Estimates for ideal, clean interfaces

surrogate r2SCAN+rVV10 run on cubic ZrIr3(110)/mullite-type Bi2Al4O9(100) interface (remark: this method failed a lab check: work of separation) finished: W_sep = 2.07 J/m²
surrogate r2SCAN+rVV10 run on Pd(111) on V2C(110) (ζ-Fe2N structure) (remark: this method has passed no lab check, and failed one on pairs that react) finished: W_sep = 4.48 J/m²
surrogate r2SCAN+rVV10 run on orthorhombic platinum silicide (011)/trigonal calcium iodide (0001) interface (remark: this method failed a lab check: work of separation) finished: W_sep = 0.27 J/m²
surrogate r2SCAN+rVV10 run on hexagonal Hf5Si3(10-10)/cubic LaPt2(110) interface finished: W_sep = 4.29 J/m²
surrogate r2SCAN+rVV10 run on cubic scandium trialuminide (111)/trigonal praseodymium(III) oxide (0001) interface (remark: this method failed a lab check: work of separation) finished: W_sep = 1.28 J/m²
surrogate r2SCAN+rVV10 run on rock-salt lanthanum bismuthide (100)/titanium disilicide (010) (Cmcm) interface finished: W_sep = 1.49 J/m²
surrogate r2SCAN+rVV10 run on Pa-3 MgTe2(100) on P4/mbm KAlF4(001) finished: W_sep = 0.17 J/m²
surrogate r2SCAN+rVV10 run on P42/mnm TiO2(100) on I41/amd YPO4(100) finished: W_sep = 0.57 J/m²
surrogate r2SCAN+rVV10 run on cubic ScNiSb(110)/silicon carbide (110) (F-43m) interface finished: W_sep = 2.68 J/m²
surrogate r2SCAN+rVV10 run on hexagonal aluminum diboride (10-12)/cubic lithium bromide (100) interface (remark: this method failed a lab check: work of separation) finished: W_sep = 0.35 J/m²
surrogate r2SCAN+rVV10 run on orthorhombic LaRh(010)/cubic ZrMo2(100) interface finished: W_sep = 2.67 J/m²
surrogate r2SCAN+rVV10 run on Pm-3m NbIr3(100) on Fddd TiSi2(111) finished: W_sep = 4.99 J/m²
surrogate r2SCAN+rVV10 run on tetragonal TiAlN2(001) [rock salt (100)]/cubic zirconium nitride (100) interface finished: W_sep = 1.58 J/m²
surrogate r2SCAN+rVV10 run on titanium disilicide (010) (Fddd)/body-centered tetragonal indium(101) interface finished: W_sep = 1.7 J/m²
surrogate r2SCAN+rVV10 run on fcc aluminum(110)/tetragonal yttrium disilicide (103) interface finished: W_sep = 1.38 J/m²
surrogate r2SCAN+rVV10 run on cubic YPt3(110)/Heusler Co2MnSn(100) interface finished: W_sep = 4.47 J/m²
surrogate r2SCAN+rVV10 run on rhombohedral HgIn(10-14)/orthorhombic strontium hydride (001) interface (remark: this method failed a lab check: work of separation) finished: W_sep = 0.84 J/m²
surrogate r2SCAN+rVV10 run on orthorhombic zinc silicon nitride (010)/wurtzite-derived Zn2PN3(100) interface finished: W_sep = 3.7 J/m²
surrogate r2SCAN+rVV10 run on tetragonal zirconium silicon sulfide (001)/triclinic HZO(001) [baddeleyite (001)] interface (remark: this method failed a lab check: work of separation) finished: W_sep = 1.87 J/m²
surrogate r2SCAN+rVV10 run on rhombohedral aluminum fluoride (01-12)/tetragonal Ba2HfS4(001) interface finished: W_sep = 0.7 J/m²
surrogate r2SCAN+rVV10 run on δ-Ni2Si(101)/tetragonal iron platinum (100) interface finished: W_sep = 4.38 J/m²
surrogate r2SCAN+rVV10 run on tetragonal dicobalt boride (101)/cubic nickel monoaluminide (110) interface finished: W_sep = 4.06 J/m²
surrogate r2SCAN+rVV10 run on fcc nickel(111)/PbFCl-type lanthanum fluorosulfide (001) interface (remark: this method failed a lab check: work of separation) finished: W_sep = 1.9 J/m²
surrogate r2SCAN+rVV10 run on tetragonal PdHg(110)/anti-ThCr2Si2-type Gd2BiO2(101) interface finished: W_sep = 1.12 J/m²
surrogate r2SCAN+rVV10 run on bcc tungsten(110)/monoclinic zinc diarsenide (100) interface (remark: this method failed a lab check: work of separation) finished: W_sep = 2.07 J/m²
surrogate r2SCAN+rVV10 run on Pm-3m ZrRu(100) on I41md NbP(001) finished: W_sep = 5.7 J/m²
surrogate r2SCAN+rVV10 run on bcc vanadium(111)/hexagonal dysprosium(0001) interface finished: W_sep = 3.3 J/m²
surrogate r2SCAN+rVV10 run on tetragonal chromium dioxide (101)/orthorhombic AlInN2(110) [wurtzite (10-10)] interface (remark: this method failed a lab check: work of separation) finished: W_sep = 1.79 J/m²
surrogate r2SCAN+rVV10 run on cubic BaMoO3(111)/hexagonal barium nickelate (10-10) interface (remark: this method failed a lab check: work of separation) finished: W_sep = 3.63 J/m²
surrogate r2SCAN+rVV10 run on B2 TiTc(111)/hexagonal YGa2(0001) interface finished: W_sep = 4.65 J/m²
surrogate r2SCAN+rVV10 run on film of aluminum(111) on ditungsten carbide (111) (remark: this method has passed no lab check, and failed one on pairs that react) finished: W_sep = 3.24 J/m²
surrogate r2SCAN+rVV10 run on hexagonal lead iodide (0001)/orthorhombic La2TiO5(100) interface finished: W_sep = 0.35 J/m²